Surrogate-model predictions.

crystal, space group, system, theory, remark, result
TiRa2Te2F10, P-1, -, ML-DFT (r2SCAN), -, effective mass of holes 3.9 m_e
Ta, Im-3m, dilute Rh solute, ML-DFT (r2SCAN), -, solution enthalpy referenced to the pure solute element -1.49 eV
BeInAsSe, Pna21, -, ML-r2SCAN+rVV10, -, estimated E_gap 1.54 eV
a-(SnO2)0.67(ZnO)0.283(Al2O3)0.047, -, -, ML-r2SCAN+rVV10, a learned potential made the glass, Young's modulus (Y) 124 GPa